Surrogate-model predictions for known or invented materials

Sr3Rh2MoO9 [P63/mmc, #194], at 300 K
functional: ML-r2SCAN+U
tunnelling percent of conductivity: 19.0

Rh3In3C2O5 [C2, #5]
functional: ML-r²SCAN
strongest infrared line's intensity: 2603 km/mol

Cu5As2O10 [P21/c]
functional: ML-r²SCAN
log moment slope with log volume: 0.06

Ca8Bi3Sb3 [C2, #5]
functional: ML-r2SCAN+rVV10
elastic constant (C33): 71 GPa

Mn4RhIn [C2/c, #15]
functional: ML-r²SCAN
interband ε2 (0.5 eV): 59

LaGa2Sn2Ir3Au4 [Cm, #8]
functional: ML-r²SCAN
interband ε2 (1.5 eV): 23.7

CuCo2F12 [P-1, #2]
functional: ML-r2SCAN+U+rVV10 shifted to the HSE06 gap
refractive index at 589 nm: 2.43

NbO2(100) [I41/a] covered by V2O5(001) [P21/m]
functional: ML-r2SCAN+rVV10
shortest distance across: 1.95 Å

Li4Mn3TlAg2Cl18 [P63/m, #176]
functional: ML-r2SCAN+U+rVV10
electron mass (in the ab plane): 4.6 m_e

(NH4)2Mn3O8 [P4bm, #100]
functional: ML-r2SCAN+U+rVV10 shifted to the HSE06 gap
birefringence at 589 nm: 0.102

YPd5Hg7 [Imm2, #44]
functional: ML-r²SCAN
interband ε2 (1.5 eV): 19.7

Rb9Mg2CdCu6F27 [Cmcm], at 300 K
functional: ML-r²SCAN
tunnelling percent of conductivity: 40.0

NaNbSiSe5 [P-1]
functional: ML-r2SCAN shifted to the HSE06 gap
refractive index at long wavelengths: 3.16

Fe2O(AsO4) [Pnnm, #58]
functional: ML-r2SCAN+U shifted to the HSE06 gap
predicted onset above band gap: 0.070 eV

Nb2AlGe2As [Cmmm, #65]
functional: ML-r²SCAN
states at the Fermi level: 0.308 per eV per atom

Mg3CdS4 [Pmn21, #31]
functional: ML-r²SCAN
vibrational free energy (200 K): 24.5 meV/atom

AlFe4Sb5RuW [R3m, #160]
functional: ML-r²SCAN
hydrostatic bulk modulus: 98 GPa

NaFeO [I4/mmm, #139]
functional: ML-r2SCAN shifted to the HSE06 gap+SOC
efficiency of an ideal solar cell 0.5 μm thick by direct absorption: 19.0 %

La(OH)S [P21/m, #11]
functional: ML-r2SCAN+SOC
valence spin splitting: 0.00 meV

Zr3Ba2Mo7 [R-3m, #166]
functional: ML-r²SCAN
transverse sound speed: 1.96 km/s

Ca2TiZr4Si3 [P-4m2]
functional: ML-r²SCAN
elastic constant (C11): 136 GPa

La6Sc4TiIrPt4 [I4/mcm, #140]
functional: ML-r²SCAN
volume: 25.0 Å³/atom

Cs6RbNaPb4Au4 [P212121]
functional: ML-r2SCAN shifted to the HSE06 gap
onset of direct absorption at 1 per μm: 1.20 eV

HfTe [P63/mmc, #194]
functional: ML-r²SCAN
reflectance (650 nm): 50.0 %

Y6RuRh5 [Cmmm, #65]
functional: ML-r²SCAN
plasmonic quality −ε1/ε2 at 633 nm: 0.50

MnGaB [Pnma, #62]
functional: ML-r²SCAN
net magnetic moment: 0.000 μB/atom

C2H5LiN3O4PS [P-1, #2]
functional: ML-r2SCAN+rVV10
distance to the next conduction band: 0.05 eV

Sr2PbS3F2 [Pnma]
functional: ML-r²SCAN
electron polaron mass: 1.50 m_e

Rb2SrSi2O5(CO3) [P6322, #182]
functional: ML-r²SCAN
electron density of states mass: 0.54 m_e

HfAu6As3 [R3, #146]
functional: ML-r²SCAN
reflectance (dip in reflectance): 53.0 %

Ag2ZnSiS4 [I-4], P on Si's site
functional: ML-HSE
remark: further charges may be stable
transition level below conduction band (+1/0): 0.69 eV

Mn2CrFe3Cu3Ge6 [P3m1, #156]
functional: ML-r²SCAN
Young's modulus: 138 GPa